ML estimates (not simulated directly)

non-crystalline B2O3-ZrO2-CaO-HfO2 (molar ratio 32.5:26.5:22.5:18.5) was studied in ML-r2SCAN+rVV10 (remark: a learned potential made the glass), where its Young's modulus equals 83 GPa.

non-crystalline Si0.26C0.19N0.14H0.41 (mass density 1.536 g cm⁻³) was studied in ML-r2SCAN+rVV10 (remark: a learned potential made the glass), where its Young's modulus equals 48.2 GPa.

amorphous Co76Si12B10P2 was studied in ML-r2SCAN (remark: a learned potential made the glass; the modulus is about 15% above a fully relaxed glass's), where its Young's modulus equals 171 GPa.

Within ML-r2SCAN, a-W66Y34 (remark: a learned potential made the glass; the modulus is about 15% above a fully relaxed glass's) is found to have a Young's modulus of 92 GPa.

a-Fe31Zr26Co23Ni20 was studied in ML-r2SCAN (remark: a learned potential made the glass; the modulus is about 15% above a fully relaxed glass's), where its Young's modulus equals 118 GPa.

amorphous Al47Pb30Sr23 oxide was studied in ML-r2SCAN+rVV10 (remark: a learned potential made the glass), where its Young's modulus equals 56 GPa.

Within ML-r2SCAN+rVV10, non-crystalline GeO2-SnO2-WO3-Al2O3 (molar ratio 50.5:37.1:9.3:3.1) (remark: a learned potential made the glass) is found to have a Young's modulus of 73 GPa.

Within ML-r2SCAN+rVV10, amorphous Ge46Se40Te14 (remark: a learned potential made the glass) is found to have a Young's modulus of 26.7 GPa.

amorphous Zr66Co34 oxide was studied in ML-r2SCAN+rVV10 (remark: a learned potential made the glass), where its Young's modulus equals 129 GPa.

Within ML-r2SCAN+rVV10, a-Ta89Li11 (mass density 2.555 g cm⁻³) (remark: a learned potential made the glass) is found to have a Young's modulus of 152 GPa.

non-crystalline Zr31Fe31H26Co12 (mass density 1.971 g cm⁻³) was studied in ML-r2SCAN+rVV10 (remark: a learned potential made the glass), where its Young's modulus equals 108 GPa.

Within ML-r2SCAN+rVV10, non-crystalline B2O3-WO3 (molar ratio 57.5:42.5) (remark: a learned potential made the glass) is found to have a Young's modulus of 33.0 GPa.

Within ML-r2SCAN+rVV10, amorphous Si82Cu18 oxynitride with 85% N (remark: a learned potential made the glass) is found to have a Young's modulus of 208 GPa.

non-crystalline Ge47Se43S10 was studied in ML-r2SCAN+rVV10 (remark: a learned potential made the glass), where its Young's modulus equals 28.5 GPa.

Within ML-r2SCAN+rVV10, amorphous Zn56Al25Li19 oxide (remark: a learned potential made the glass) is found to have a Young's modulus of 92 GPa.

non-crystalline Si61Fe19B12Zr8 was studied in ML-r2SCAN (remark: a learned potential made the glass; the modulus is about 15% above a fully relaxed glass's), where its Young's modulus equals 140 GPa.

non-crystalline La2O3-SiO2 (molar ratio 50.4:49.6) was studied in ML-r2SCAN+rVV10 (remark: a learned potential made the glass), where its Young's modulus equals 78 GPa.

Within ML-r2SCAN+rVV10, non-crystalline Se30Ge26Te25As19 (remark: a learned potential made the glass) is found to have a Young's modulus of 20.5 GPa.

amorphous Fe50Hf30Na20 oxide was studied in ML-r2SCAN+rVV10 (remark: a learned potential made the glass), where its Young's modulus equals 96 GPa.

a-Co71B16Sc13 was studied in ML-r2SCAN (remark: a learned potential made the glass; the modulus is about 15% above a fully relaxed glass's), where its Young's modulus equals 145 GPa.

Within ML-r2SCAN, a-Fe56B19Cr19Al6 (remark: a learned potential made the glass; the modulus is about 15% above a fully relaxed glass's) is found to have a Young's modulus of 160 GPa.

Within ML-r2SCAN+rVV10, amorphous Sr54Ni46 oxynitride with 17% N (remark: a learned potential made the glass) is found to have a Young's modulus of 57 GPa.

Within ML-r2SCAN+rVV10, non-crystalline S41Te28Ge26Sb5 (remark: a learned potential made the glass) is found to have a Young's modulus of 18.7 GPa.

non-crystalline Ta2O5-HfO2-SiO2 (molar ratio 37:39.7:23.3) was studied in ML-r2SCAN+rVV10 (remark: a learned potential made the glass), where its Young's modulus equals 94 GPa.

Within ML-r2SCAN+rVV10, non-crystalline B39Si61 (mass density 2.346 g cm⁻³) (remark: a learned potential made the glass) is found to have a Young's modulus of 145 GPa.

Within ML-r2SCAN+rVV10, non-crystalline B2O3-SiO2-SrO (molar ratio 38.9:30.6:30.6) (remark: a learned potential made the glass) is found to have a Young's modulus of 48.6 GPa.

Within ML-r2SCAN+rVV10, non-crystalline La2O3-PbO-B2O3 (molar ratio 44.9:42.5:12.6) (remark: a learned potential made the glass) is found to have a Young's modulus of 53 GPa.

non-crystalline Te47Sb31As17S5 was studied in ML-r2SCAN+rVV10 (remark: a learned potential made the glass), where its Young's modulus equals 21.3 GPa.

non-crystalline Zr36S36As28 was studied in ML-r2SCAN+rVV10 (remark: a learned potential made the glass), where its Young's modulus equals 72 GPa.

Within ML-r2SCAN+rVV10, non-crystalline Hf0.86Zr0.14O1.13N0.58 (remark: a learned potential made the glass) is found to have a Young's modulus of 162 GPa.

Within ML-r2SCAN+rVV10, non-crystalline Se39Ge25Ta21Ga15 (remark: a learned potential made the glass) is found to have a Young's modulus of 56 GPa.

non-crystalline Te56S28Ga16 was studied in ML-r2SCAN+rVV10 (remark: a learned potential made the glass), where its Young's modulus equals 23.1 GPa.